Estimates for ideal, clean interfaces

When TaC(100) with a LaSb(100) overlayer is calculated with surrogate r²SCAN+rVV10, the work of separation W_sep is 1.05 J/m².
When CuGaSe2(101) with an Au(110) overlayer is calculated with surrogate r²SCAN+rVV10 (remark: this method failed a lab check: work of separation), the work of separation W_sep is 1.11 J/m².
We ran surrogate r²SCAN+rVV10 on BaMgF4(010) with a Ba3W2O9(01-12) overlayer and found that its work of separation W_sep is 0.67 J/m².
We ran surrogate r²SCAN+rVV10 on Ag(110) with a TiAl(101) overlayer and found that its work of separation W_sep is 2.36 J/m².